Surrogate-model predictions

crystal; space group; case; theory; result
sapphire (aluminum(III) oxide); -; complex of a Ba substitutional on Al and a F substitutional on O; surrogate HSE06 hybrid DFT; association energy for Ba_Al^{-} + F_O^{+} -> (Ba_Al–F_O)^{0} (positive means attraction) 1.22 eV
monoclinic hafnium(IV) oxide; P2_1/c; complex of a Ca substitutional on Hf and vanadium in an interstitial position; ML-HSE06 hybrid DFT; association energy for Ca_Hf^{2-} + vanadium_i^{0} -> (Ca_Hf–vanadium_i)^{2-} (positive means attraction) 0.4 eV
β-trisilicon tetranitride; -; complex of a Mn substitutional on Si and Mn in an interstitial position; ML-estimated HSE06 hybrid DFT; association energy for neutral defects (positive means attraction) 3.57 eV
wurtzite GaN; P63mc; Mn on Ga's site next to Nb on Ga's site; ML-estimated HSE06 hybrid DFT; association energy for Mn_Ga^{-} + Nb_Ga^{+} -> (Mn_Ga–Nb_Ga)^{0} (positive means attraction) 0.88 eV
4H-carborundum; -; complex of a P substitutional on C and a Sr substitutional on C; estimated HSE06 hybrid DFT; association energy for neutral defects (positive means attraction) 1.83 eV
c-elemental silicon; -; complex of K in an interstitial position and vanadium in an interstitial position; ML-predicted HSE06 hybrid DFT; association energy for K_i^{+} + vanadium_i^{0} + e⁻ -> (K_i–vanadium_i)^{0} (positive means attraction) 0.5 eV
monoclinic InGaZnO4 (indium gallium zinc oxide); P2/m; complex of a Ca substitutional on Ga and F in an interstitial position, an ordered alloy; ML-HSE06 hybrid DFT; association energy for Ca_Ga^{-} + F_i^{0} -> (Ca_Ga–F_i)^{-} (positive means attraction) 0.72 eV